Properties predicted by machine learning (not calculations):

compound  space group  theory  predicted offset of the absorption onset above the band gap [eV]
SrMgCoP$_2$O$_8$  P-1  ML-r2SCAN+U shifted to the HSE06 gap  0.177
SiU2I6  P21  ML-r2SCAN+rVV10 shifted to the HSE06 gap  0.018
Sr$_2$Ag$_7$RbO$_6$  C2/m  ML-r2SCAN shifted to the HSE06 gap  0.212
Ge$_3$Te$_5$Rh$_9$Cl$_{27}$  Pnma  ML-r2SCAN+rVV10 shifted to the HSE06 gap  0.102
MnHgN$_2$  R-3m  ML-r2SCAN shifted to the HSE06 gap  0.510
CsHS$_2$O$_6$F$_2$  C2/c  ML-r2SCAN shifted to the HSE06 gap  1.140
ZnMnO(PO4)  C2/c  ML-r2SCAN+U shifted to the HSE06 gap  0.262
CrScPO$_4$  Imma  ML-r2SCAN+U shifted to the HSE06 gap  0.322
Hf$_4$YLa$_3$O$_{14}$  R-3m  ML-r2SCAN shifted to the HSE06 gap  0.432
AgMnVO4  Pnma  ML-r2SCAN+U shifted to the HSE06 gap  0.203
TaSc$_2$NaO$_6$  P1  ML-r2SCAN shifted to the HSE06 gap  0.091
BiRbSe$_3$  Cmc2$_1$  ML-r2SCAN+rVV10 shifted to the HSE06 gap  0.256
Cs$_3$Ge$_2$I$_7$  I4/mmm  ML-r2SCAN+rVV10 shifted to the HSE06 gap  0.000
ScBa$_2$F$_8$  C2/m  ML-r2SCAN shifted to the HSE06 gap  0.045
Ge$_{22}$H$_{24}$N$_4$O$_8$  P-1  ML-r2SCAN+rVV10 shifted to the HSE06 gap  0.161
C$_{14}$H$_{15}$N$_3$O$_4$  P-1  ML-r2SCAN+rVV10 shifted to the HSE06 gap  0.045
TlLaMgBr6  P-31c  ML-r2SCAN+rVV10 shifted to the HSE06 gap  0.233
triclinic IrI2Br  P-1  ML-r2SCAN+rVV10 shifted to the HSE06 gap  0.259
ZrGa$_2$O$_5$  Pnma  ML-r2SCAN shifted to the HSE06 gap  0.175
CoMgNa$_2$F$_7$  Imma  ML-r2SCAN+U shifted to the HSE06 gap  0.133
Fe$_8$MnZn$_3$O$_{16}$  R3m  ML-r2SCAN+U shifted to the HSE06 gap  0.589
C$_7$H$_{10}$FN$_3$O$_3$Se  P-1  ML-r2SCAN+rVV10 shifted to the HSE06 gap  0.069
Gd2H4Se  C2  ML-r2SCAN shifted to the HSE06 gap  0.279
MoTiCa$_2$S$_6$  P2$_1$/c  ML-r2SCAN+U shifted to the HSE06 gap  0.145
MnCdCs$_2$Cl$_6$  Fm-3m  ML-r2SCAN+U+rVV10 shifted to the HSE06 gap  1.058
C$_3$H$_{10}$N$_9$CaO$_5$  Pc  ML-r2SCAN+rVV10 shifted to the HSE06 gap  0.048
NH$_8$LiAs$_2$O$_8$  P2$_1$/c  ML-r2SCAN+rVV10 shifted to the HSE06 gap  0.355
CdCl$_2$  I-42d  ML-r2SCAN+rVV10 shifted to the HSE06 gap  0.046
BeSbAsO$_6$  P-31c  ML-r2SCAN shifted to the HSE06 gap  0.255
Sr2SnP2  P21/c  ML-r2SCAN+rVV10 shifted to the HSE06 gap  0.261
Ra4Zn2SnRuO10  Immm  ML-r2SCAN shifted to the HSE06 gap  0.205
CeCr(BO3)2  R-3  ML-r2SCAN+U shifted to the HSE06 gap  0.240